Surrogate-model predictions

P6/mmm NbAu<sub>2</sub>(10-10) covered by Fm-3m HfN(100) by ML-predicted r2SCAN+rVV10 -> work of separation W<sub>sep</sub> 2.83 J/m^2